The following values are all machine-learning estimates of the named functional's results, rather than calculations or measurements. Some random noise has been added.

Method: ML-predicted r2SCAN; property: interfacial dopant segregation energy; structure: a single arsenic atom replacing Ge at the interface that Ge(111) forms with Sr (remark: an idealized interface); value: about -1.60 eV.
Modelling Na(i)–V(Sr) in tetragonal strontium titanate (I4/mcm) with ML-predicted HSE06, one finds that the binding energy of the complex (neutral defects, energy released on pairing) is 5.3 eV.
The short answer is that the ML-predicted r2SCAN+rVV10 interfacial work of separation for the interface between Cu(111) and N-terminated TaN(10-12) (tungsten carbide structure) containing 0.60 ML of carbon (remark: this method has passed no lab check, and failed one on pairs that react) is 2.27 J m⁻².
The relaxed interfacial work of separation obtained with ML-predicted r2SCAN for a film of Ba(110) on Ta2C(01-11) (anti-CdI2 type) with aluminum at an areal density of 10.0 nm^-2 at the interface (remark: not checked against measurements) is 1.66 J m⁻².
For the Mo(110)/B-terminated TiB2(0001) (aluminium diboride type) stack with a sheet density of 6.3e14 sulfur atoms per cm² between the layers (remark: this method has passed no lab check, and failed one on pairs that react), ML-predicted r2SCAN+rVV10 gives the work of separation (relaxed, with the impurity staying on whichever surface gives the lower energy) as 1.54 J m⁻².
Based on ML-predicted HSE06, the binding energy (positive if they attract) (between neutral defects) for Mg on Si's site next to interstitial Pd in diamond cubic Si (Fd-3m) is estimated at about 2.11 eV.
The ML-predicted r2SCAN value of the bulk-to-interface segregation energy for one lithium atom in an interstitial position where a-SiO2 meets Si(001) (remark: an idealized interface; a learned potential made the glass) is -1.57 eV.
The table lists the ML-predicted r2SCAN+rVV10 relaxed separation work for the Nb(110)/HfSi2(111) (C49 type) boundary decorated with 0.80 ML of chromium (remark: this method has passed no lab check, and failed one on pairs that react) as about 4.34 J m⁻².
The ML-predicted HSE06 number for the incremental interstitial binding energy of one nickel atom in an interstitial position held at a vacancy whose nearest neighbours include one In in diamond cubic Si (Fd-3m) (remark: all defects neutral) is 2.32 eV.
For a system consisting of a pair made of the Au interstitial and a substitutional Cr impurity in α-germanium, the ML-predicted HSE06 binding energy for neutral pair from neutral constituents (> 0 is attractive) is 1.1 eV.
The dopant segregation energy (positive if the dopant prefers the semiconductor interior to every interface site) obtained with ML-predicted r2SCAN for TiN on Ge(110) with the manganese interstitial at the interface (remark: an idealized interface) is about -3.3 eV.
The short answer is that the ML-predicted r2SCAN relaxed work of adhesion for HfO2(101) (tetragonal zirconia structure) coated with Ta(110), with 13.4 atoms/nm² of fluorine at the boundary (remark: not checked against measurements) is 0.31 J m⁻².
Note that the ML-predicted HSE06 E<sub>b</sub> (neutral pair from neutral constituents, positive = bound) for the complex formed by La on the Zr site and Sb on the O site in baddeleyite (O<sub>2</sub>Zr) is 1.8 eV.
Question: For the (Alᵢ + Liᵢ) complex in zinc-blende Si₀.₅Ge₀.₅ (ordered mixed crystal), what is the binding energy of the complex (neutral defects, > 0 is attractive) in ML-predicted HSE06? Answer: 0.77 eV.
ML-predicted HSE06 puts the binding energy (positive if they attract) (between neutral defects) for Re on Ga's site next to interstitial Mo in zinc-blende GaAs (F-43m) at 1.7 eV.
Question: For Na(110) on Sc2O3(110) (bixbyite type) with 12.5 atoms of sulfur per square nanometre trapped beneath the film (remark: not checked against measurements), what is the relaxed film-substrate work of separation in ML-predicted r2SCAN? Answer: 0.2 J m⁻².
System: a single molybdenum interstitial at the interface between a-Lu0.8Ti0.2O1.6 and Si(001) (remark: an idealized interface; a learned potential made the glass); functional: ML-predicted r2SCAN; segregation energy per atom (most stable interface position minus a position inside the semiconductor): -0.01 eV.
